Machine-learning estimates, not calculations

film of cubic Mo$_3$Si(111) on cubic Pd(111)
functional: ML-estimated r²SCAN+rVV10
work of separation W$_{sep}$: 4.56 J m-2

film of orthorhombic Ru$_2$Si(001) on orthorhombic CaNb$_2$O$_4$(010)
functional: ML-estimated r²SCAN+rVV10
remark: this method failed a lab check: work of separation
work of separation W$_{sep}$: 1.43 J m-2

film of cubic RhSi(110) on tetragonal NbPd$_3$(001)
functional: ML-estimated r²SCAN+rVV10
work of separation W$_{sep}$: 3.99 J m-2

film of cubic Mo(111) on hexagonal Nb$_5$N$_6$(0001)
functional: ML-estimated r²SCAN+rVV10
work of separation W$_{sep}$: 3.02 J m-2

film of cubic Ge(111) on rhombohedral KErS$_2$(0001)
functional: ML-estimated r²SCAN+rVV10
work of separation W$_{sep}$: 0.37 J m-2

film of cubic HoTl(110) on tetragonal NbBO$_4$(110)
functional: ML-estimated r²SCAN+rVV10
remark: this method failed a lab check: work of separation
work of separation W$_{sep}$: 1.8 J m-2

Ce(111) on a β-gallia-type Ga$_2$O$_3$(100) substrate
functional: ML-estimated r²SCAN+rVV10
remark: this method failed a lab check: a work of adhesion's change between two substrates
work of separation W$_{sep}$: 1.53 J m-2

film of tetragonal Sr$_2$TiO$_4$(001) on cubic AlAs(110)
functional: ML-estimated r²SCAN+rVV10
work of separation W$_{sep}$: 1.12 J m-2

R-3m LiCoO2(10-14) on I-4 Cu2ZnSnS4(001)
functional: ML-estimated r²SCAN+rVV10
work of separation W$_{sep}$: 0.9 J m-2

film of orthorhombic ScGe(010) on tetragonal SrMoO$_4$(001)
functional: ML-estimated r²SCAN+rVV10
remark: this method failed a lab check: work of separation
work of separation W$_{sep}$: 1.41 J m-2

I-4 Ni3P(100) on Immm RbO(001)
functional: ML-estimated r²SCAN+rVV10
remark: this method failed a lab check: work of separation
work of separation W$_{sep}$: 0.53 J m-2

C2/m Ni3Sn4(001) on I4/mmm MoSi2(110)
functional: ML-estimated r²SCAN+rVV10
work of separation W$_{sep}$: 2.67 J m-2

film of hexagonal Sr(0001) on rhombohedral GeTe(11$\bar{2}$0)
functional: ML-estimated r²SCAN+rVV10
remark: this method failed a lab check: work of separation
work of separation W$_{sep}$: 1.35 J m-2

film of cubic K(100) on cubic GaP(110)
functional: ML-estimated r²SCAN+rVV10
remark: this method failed a lab check: work of separation
work of separation W$_{sep}$: 0.84 J m-2

film of hexagonal Mg(0001) on cubic PbSe(111)
functional: ML-estimated r²SCAN+rVV10
remark: this method failed a lab check: work of separation
work of separation W$_{sep}$: 0.41 J m-2

film of cubic RbBr(100) on cubic KF(100)
functional: ML-estimated r²SCAN+rVV10
work of separation W$_{sep}$: 0.21 J m-2

R-3m LiPb(11-20) on Fd-3m YRh2(110)
functional: ML-estimated r²SCAN+rVV10
work of separation W$_{sep}$: 2.21 J m-2

film of cubic YZn(100) on tetragonal CaZnF$_4$(101)
functional: ML-estimated r²SCAN+rVV10
remark: this method failed a lab check: work of separation
work of separation W$_{sep}$: 2.55 J m-2

film of tetragonal VNi$_3$(112) on trigonal GeO$_2$(10$\bar{1}$0)
functional: ML-estimated r²SCAN+rVV10
remark: this method failed a lab check: work of separation
work of separation W$_{sep}$: 3.25 J m-2

film of hexagonal Ru(0001) on cubic ZrIr$_3$(100)
functional: ML-estimated r²SCAN+rVV10
work of separation W$_{sep}$: 5.39 J m-2

Fm-3m Cu(111) on R-3m Sr3P2O8(01-12)
functional: ML-estimated r²SCAN+rVV10
remark: this method failed a lab check: work of separation
work of separation W$_{sep}$: 0.73 J m-2

Pm-3m HoTl(111) on P6/mmm TaB2(10-12)
functional: ML-estimated r²SCAN+rVV10
work of separation W$_{sep}$: 3.12 J m-2

film of orthorhombic ZrSi(010) on cubic Nb(110)
functional: ML-estimated r²SCAN+rVV10
work of separation W$_{sep}$: 4.42 J m-2

film of tetragonal HfSiO$_4$(100) on cubic TiNiSn(110)
functional: ML-estimated r²SCAN+rVV10
work of separation W$_{sep}$: 1.66 J m-2

film of cubic AlSb(110) on tetragonal MgH$_2$(110)
functional: ML-estimated r²SCAN+rVV10
work of separation W$_{sep}$: 0.89 J m-2

film of orthorhombic Zr$_3$AlN(021) on cubic Au(100)
functional: ML-estimated r²SCAN+rVV10
work of separation W$_{sep}$: 3.88 J m-2

film of cubic La(111) on cubic TaC(100)
functional: ML-estimated r²SCAN+rVV10
work of separation W$_{sep}$: 2.5 J m-2

film of cubic ZrN(100) on cubic CsPbF$_3$(100)
functional: ML-estimated r²SCAN+rVV10
remark: this method failed a lab check: work of separation
work of separation W$_{sep}$: 1.47 J m-2

film of hexagonal InN(10$\bar{1}$0) on cubic BaO(100)
functional: ML-estimated r²SCAN+rVV10
work of separation W$_{sep}$: 0.96 J m-2

film of cubic Pb(100) on orthorhombic V$_6$Si$_5$(010)
functional: ML-estimated r²SCAN+rVV10
work of separation W$_{sep}$: 1.81 J m-2

Nb(110) on CeO2(111) (fluorite structure)
functional: ML-estimated r²SCAN+rVV10
remark: this method failed a lab check: a work of adhesion's change between two substrates
work of separation W$_{sep}$: 3 J m-2

film of rhombohedral Bi(01$\bar{1}$2) on orthorhombic IrGe(101)
functional: ML-estimated r²SCAN+rVV10
work of separation W$_{sep}$: 1.72 J m-2